Ti$_{2}$InN MAX phase (0001) surface; ML-r²SCAN; specific surface energy 1.9 J m-2
BiAl2Se4 (P4/nnc); an ML model of a calculation of effective masses (r²SCAN on HSE06's structure, without spin-orbit coupling); mean hole effective mass m$_{h}$* 1.7 m0
Ru(10$\bar{1}$0)/1L-HfS$_{2}$ junction; ML-r²SCAN+rVV10; ideal work of separation (unrelaxed) 2.1 J m-2
Cu16Fe7InSn8Ga32 (I-42m), (001) surface; ML-r²SCAN; specific surface energy 1.0 J m-2